Formula & Method & Work of separation without relaxation [J/m^2] \\
\hline
monolayer BiOCl on Zr(10-10) & ML-r2SCAN+rVV10 & 4.0 \\
Cu3Au(111) contact to ML BiOBr & ML-r2SCAN+rVV10 & 0.4 \\
monolayer MoSi2N4 on Pt3Sn(111) & ML-r2SCAN+rVV10 & 0.5 \\
Mo(110) contact to ML MoSSe (S side down) & ML-r2SCAN+rVV10 & 2.0 \\
Zr(0001) contact to ML α-In2Se3 (tetrahedral In down) & ML-r2SCAN+rVV10 & 5.8 \\
Ru(0001) contact to ML WSe2 & ML-r2SCAN+rVV10 & 1.3 \\
Cu3Au(111) contact to ML BiOI & ML-r2SCAN+rVV10 & 0.5 \\
PdTe2 contact to ML MoSSe (S side down) & ML-r2SCAN+rVV10 & 0.3 \\
RuAl(110) contact to ML WSi2N4 & ML-r2SCAN+rVV10 & 0.4 \\
Cd(0001) contact to ML phosphorene & ML-r2SCAN+rVV10 & 0.5 \\
monolayer WSi2N4 on TaC(100) & ML-r2SCAN+rVV10 & 0.4 \\
monolayer WS2 on Ni(111) & ML-r2SCAN+rVV10 & 1.2 \\
Re(10-10) contact to ML GeSe & ML-r2SCAN+rVV10 & 3.9 \\
V(110) contact to ML antimonene & ML-r2SCAN+rVV10 & 1.9 \\
CoSi2(110) contact to ML PtSe2 & ML-r2SCAN+rVV10 & 1.0 \\
monolayer h-BN on ZrSiTe & ML-r2SCAN+rVV10 & 0.3 \\